Estimates, from a fitted model

Columns: ML-estimated band gap [eV]; ML-estimated volume modulus [gigapascals]; ML-estimated formation enthalpy per atom [eV/atom]; ML-estimated room-temperature thermal conductivity [W/(m K)]; ML-estimated highest phonon frequency [wavenumbers]
InRhO3 | 1.66 208 -1.42 8 640
TmCu2.97Ag0.03Te3 | 0.30 54 -0.63 1.0 190
Hg3 Na2 Se4 | 1.47 30.3 -0.57 0.48 220
Cs3V0.04Nb1.96AsSe11 | 1.34 17.1 -0.82 0.56 350
Bi3SO2 | 0.87 68 -0.80 0.9 410
Sm0.99Tb0.01N | 1.31 163 -1.74 5.7 340
CsLi0.18W1.82O6 | 3.44 70 -2.29 1.7 1000
K3La0.05Nd0.95Cl6 | 6.04 17.5 -2.42 1.0 260
In2 Li1 Te4 Tl1 | 1.06 22.3 -0.53 0.55 280
Cs3 Si1 | 1.15 6.7 -0.03 0.60 210
Cs1 In5 S6 | 2.27 28.5 -0.83 0.9 340
Hg3 Na2 Se8 Si2 | 2.27 27.3 -0.60 0.49 460
CsZr0.39W1.61S6 | 1.74 18.5 -0.90 1.1 520
Cs2SnI5.33Cl0.67 | 1.30 10.5 -1.13 0.37 210
CuIn0.96S0.99N0.99I0.04 | 1.19 92 -0.19 5.7 630
As1 Rh1 Te1 | 0.68 140 -0.58 9 270
P4K2O11 | 7.54 29.6 -2.47 2.1 1300
Ba1 Gd2 O8 Ta1 Tb1 | 4.48 140 -3.61 1.3 780
In4 La9 Li1 S22 Si1 | 2.63 63 -1.85 1.0 480
R-3m RbDyTe2 | 2.30 29.8 -1.58 1.6 140
CuIn0.3Al0.7S2 | 2.58 86 -0.88 2.0 470
Na0.66Li0.34AsSe2 | 1.68 22.6 -0.61 0.8 320
Bi3 Br13 K1 Rb3 | 2.72 12.1 -1.26 0.26 190
La2V2FO9 | 3.17 99 -3.09 2.2 970
Cl6 K2 Li1 Sc1 (R-3m, #166) | 5.59 21.7 -2.35 1.3 340
Na1 P1 S3 | 2.83 17.2 -0.71 1.6 590
As2 Cu2 Mg1 O8 | 2.85 69 -1.57 3.5 960
Cu1 Lu2 Mn1 O6 (P2_1/c, #14) | 1.33 180 -2.72 2.4 660
Rb3C2I9 | 2.17 9.7 -0.53 0.52 660
CrAg(ErS3)2 | 1.27 76 -1.45 1.0 370
Cl5 H8 La1 N2 | 5.75 19.9 -1.10 1.1 2500
H2 O13 Zr6 | 5.08 174 -3.41 3.2 1400